Predictions of a model fitted to DFT for materials that may not exist.

| Crystal | Functional | Remark | Work of separation [J/m²] |
|---|---|---|---|
| Pb(111) on ZrN(110) (rock salt structure) | ML-r²SCAN+rVV10 | this method failed a lab check | 1.8 |
| V-terminated SrVO3(001) (cubic perovskite type) covered by Al3Sc(111) | ML-r²SCAN+rVV10 | this method failed a lab check | 2.1 |
| B-terminated ScB2(0001) (aluminium diboride type) covered by Au(111) | ML-r²SCAN+rVV10 | this method failed a lab check | 2.9 |
| TiN(001) on WSi2(101) (molybdenum disilicide structure) | ML-r²SCAN+rVV10 | this method failed a lab check | 1.8 |